Values estimated by a neural network for materials that may not exist (not first-principles results)

ML-BEEF-vdW, on RPBE's structures run on Sc2Ge2O7 [C2/c], (11-1)-oriented surface finished: adsorption energy of N by BEEF-vdW = 2.4 eV
ML-RPBE run on WSn [Cmmm], (111)-oriented surface finished: adsorption energy of H by RPBE = -0.4 eV
ML-RPBE run on WMn2Ba3O9 [R-3m], (10-11)-oriented surface finished: adsorption energy of H by RPBE = -0.5 eV
ML-RPBE run on MgBaGe [P4/nmm], (001)-oriented surface finished: adsorption energy of H by RPBE = 0.5 eV
ML-RPBE run on PdCuAl3 [P3m1], (0001) surface finished: adsorption energy of O by RPBE = -1.1 eV
ML-RPBE run on K2Pd3 [Cmce], (010) surface finished: adsorption energy of OH by RPBE = -0.5 eV
an ML model of the study of adsorption in HSE06+D4 (starting from r2SCAN's structures) run on BaAg6Au6 [Immm], (015) surface finished: adsorption energy of H by HSE06+D4 = -0.2 eV
ML-RPBE run on ReTb2B6 [Pbam], (010)-oriented surface finished: adsorption energy of OH by RPBE = -1.9 eV
ML-RPBE run on BaNbAs4Pd6 [P-6], (10-10)-oriented surface finished: adsorption energy of CH3 by RPBE = 0.7 eV
an ML model of the study of adsorption in HSE06 (starting from r2SCAN+rVV10's structures) run on Ir3Rh2La [P6/mmm], (20-21)-oriented surface finished: adsorption energy of H by HSE06 = -1.0 eV
ML-r2SCAN run on As15AgGa4 [P4/mmm], (115)-oriented surface finished: adsorption energy of H by r2SCAN = -0.3 eV
ML-r2SCAN run on pyrochlore Hf2Gd2O7, (331)-oriented surface finished: adsorption energy of OH by r2SCAN = -0.8 eV
ML-RPBE run on Rh2Zr [Fd-3m], (111)-oriented surface finished: adsorption energy of CO by RPBE = -2.0 eV
an ML model of the study of adsorption in HSE06 (starting from r2SCAN's structures) run on Co4P3Te5 [P2_1], (001)-oriented surface finished: adsorption energy of H by HSE06 = -0.3 eV
ML-RPBE run on Ta4Pt2O [Fd-3m], (110) surface finished: adsorption energy of S by RPBE = -3.1 eV
ML-RPBE run on CrGa6As2Pt6Se [R3], (11-23)-oriented surface finished: adsorption energy of O by RPBE = 0.2 eV
ML-r2SCAN run on Al5PdTa4 [P4/mmm], (100)-oriented surface finished: adsorption energy of H by r2SCAN = -0.8 eV
ML-RPBE run on Ga2Ti2N [P-3m1], (10-10)-oriented surface finished: adsorption energy of CO by RPBE = -1.0 eV
ML-r2SCAN run on Bi5Te8 [C2/m], (11-2) surface finished: adsorption energy of NH2 by r2SCAN = 0.3 eV
ML-RPBE run on Al2Co3Hf [P4/mmm], (101)-oriented surface finished: adsorption energy of Cl by RPBE = -1.9 eV
ML-r2SCAN run on SnAg2Y [Fm-3m], (110)-oriented surface finished: adsorption energy of H by r2SCAN = -0.4 eV
ML-RPBE run on Cr4CsO8 [I4/m], (100)-oriented surface finished: adsorption energy of H by RPBE = -0.8 eV
ML-r2SCAN run on ScMnSi [Pmm2], (010) surface finished: adsorption energy of H by r2SCAN = -0.8 eV
ML-RPBE run on Hf10GeSm3 [Fm-3m], (111)-oriented surface finished: adsorption energy of H by RPBE = -1.0 eV
ML-RPBE run on CaPd [P6_3/mmc], (10-10)-oriented surface finished: adsorption energy of O by RPBE = -0.8 eV
an ML model of the study of adsorption in HSE06 (starting from r2SCAN's structures) run on OsTiSb [F-43m], (110)-oriented surface finished: adsorption energy of O by HSE06 = -1.4 eV
ML-RPBE run on Ce4CAl [I4_1md], (101)-oriented surface finished: adsorption energy of N by RPBE = -2.4 eV
ML-r2SCAN run on Sr2CaAu [Cmcm], (150) surface finished: adsorption energy of OOH by r2SCAN = 1.0 eV
ML-r2SCAN run on Ti2Te2S [P21/m], (001) surface finished: adsorption energy of H by r2SCAN = 0.4 eV
an ML model of the study of adsorption in HSE06+D4 (starting from r2SCAN's structures) run on Bi6Zn3Sb4Te2S12 [P2/m], (101)-oriented surface finished: adsorption energy of O by HSE06+D4 = 0.9 eV
ML-RPBE run on Ni4SrSi4 [P4_2/nmc], (100)-oriented surface finished: adsorption energy of C by RPBE = 2.6 eV
ML-RPBE run on Mg2ScSe4 [P-1], (011) surface finished: adsorption energy of N by RPBE = 1.6 eV